Machine-learning estimates, not calculations

Q: What does ML-predicted r²SCAN+rVV10 give for cubic SrZrO3(110)/RbErS2(10-14)?
A: The ideal work of separation is 0.84 J/m².

Task: estimate the ML-predicted r²SCAN+rVV10 result for FePt(101)/K2O(110) (remark: this method failed a lab check: work of separation).
Answer: ideal work of separation 0.78 J/m²

Q: What does ML-predicted r²SCAN+rVV10 give for Fm-3m Ag(110) on Fm-3m Cs2TeCl6(110) (remark: this method failed a lab check: work of separation)?
A: The ideal work of separation is 0.38 J/m².

Q: What does ML-predicted r²SCAN+rVV10 give for MnSb(10-10)/Ta(110)?
A: The ideal work of separation is 2.88 J/m².

Task: estimate the ML-predicted r²SCAN+rVV10 result for NiB(010)/MoP2(111).
Answer: ideal work of separation 2.4 J/m²

Task: estimate the ML-predicted r²SCAN+rVV10 result for SrZnO2(100)/YOF(0001).
Answer: ideal work of separation 0.44 J/m²

Task: estimate the ML-predicted r²SCAN+rVV10 result for the Mg(0001)/Ti-terminated CaTiO3(010) interface (remark: this method failed a lab check: a work of adhesion's change between two substrates).
Answer: ideal work of separation 1.19 J/m²

Q: What does ML-predicted r²SCAN+rVV10 give for RuAl(110)/PrN(100) (remark: this method failed a lab check: work of separation)?
A: The ideal work of separation is 2.06 J/m².

Q: What does ML-predicted r²SCAN+rVV10 give for Pb(100)/Sr2NBr(10-14) (remark: this method failed a lab check: work of separation)?
A: The ideal work of separation is 0.68 J/m².

Q: What does ML-predicted r²SCAN+rVV10 give for TaAs2(20-1)/monoclinic Ga2O3(100) (remark: this method failed a lab check: work of separation)?
A: The ideal work of separation is 0.38 J/m².

Task: estimate the ML-predicted r²SCAN+rVV10 result for Mo3Te4(10-11)/IrSi(011).
Answer: ideal work of separation 1.05 J/m²

Task: estimate the ML-predicted r²SCAN+rVV10 result for P4132 Ta3Al2C(110) on Cmc21 Sr2Nb2O7(010) (remark: this method failed a lab check: work of separation).
Answer: ideal work of separation 1.89 J/m²

Task: estimate the ML-predicted r²SCAN+rVV10 result for Cmcm CaAg(010) on F-43m ScPdSb(110) (remark: this method failed a lab check: work of separation).
Answer: ideal work of separation 1.66 J/m²

Task: estimate the ML-predicted r²SCAN+rVV10 result for R-3 CaSnF6(01-12) on P63/mmc MoSe2(0001).
Answer: ideal work of separation 0.2 J/m²

Q: What does ML-predicted r²SCAN+rVV10 give for Be(10-10)/ZrN(100)?
A: The ideal work of separation is 2.14 J/m².

Q: What does ML-predicted r²SCAN+rVV10 give for Co2AlSi2(11-20)/LaSb(100)?
A: The ideal work of separation is 1.86 J/m².